Compound & Functional & Remark & CBO (barrier for electrons) [eV] \\
\hline
amorphous Si0.7Al0.3O1.85 on monolayer WSe2 & ML-r²SCAN with hybrid band edges & a learned potential made the glass; this method failed a lab check & 2.0 \\
Ge channel with an amorphous Ti$_{0.8}$La$_{0.2}$O$_{1.9}$ dielectric & ML-r²SCAN with hybrid band edges & a learned potential made the glass; this method failed a lab check & 1.4 \\
monolayer MoS$_{2}$ channel with an amorphous Zn$_{0.9}$Si$_{0.1}$O$_{1.1}$ dielectric & ML-r²SCAN with hybrid band edges & a learned potential made the glass; this method failed a lab check & 0.8 \\
GaN channel with an amorphous Nb$_{0.5}$Y$_{0.5}$O$_{1.45}$N$_{0.36}$ dielectric & ML-r²SCAN with hybrid band edges & a learned potential made the glass; this method failed a lab check & 0.7 \\
amorphous Dy0.7Tb0.3O1.5 on GaN & ML-r²SCAN with hybrid band edges & a learned potential made the glass; this method failed a lab check; 4f levels left out & 1.2 \\
monolayer MoTe$_{2}$ channel with an amorphous Si$_{x}$Ti$_{1-x}$O$_{2}$ (x = 0.8) dielectric & ML-r²SCAN with hybrid band edges & a learned potential made the glass; this method failed a lab check & 1.1 \\
SiGe channel with an amorphous Ga$_{0.8}$Ba$_{0.2}$O$_{0.85}$N$_{0.37}$ dielectric & ML-r²SCAN with hybrid band edges & a learned potential made the glass; this method failed a lab check & 0.2 \\
monolayer MoSe$_{2}$ channel with an amorphous BO$_{1.29}$N$_{0.14}$ dielectric & ML-r²SCAN with hybrid band edges & a learned potential made the glass; this method failed a lab check & 3.0 \\
Si channel with an amorphous AlO$_{1.09}$N$_{0.27}$ dielectric & ML-r²SCAN with hybrid band edges & a learned potential made the glass; this method failed a lab check & 1.3 \\
amorphous Ga0.6B0.4O1.29N0.14 on GaN & ML-r²SCAN with hybrid band edges & a learned potential made the glass; this method failed a lab check & 1.6 \\
4H-SiC channel with an amorphous Y$_{0.6}$Hf$_{0.4}$O$_{1.7}$ dielectric & ML-r²SCAN with hybrid band edges & a learned potential made the glass; this method failed a lab check & 0.4 \\
InGaP$_{2}$ channel with an amorphous AlPO$_{4}$ dielectric & ML-r²SCAN with hybrid band edges & a learned potential made the glass; this method failed a lab check & 3.9 \\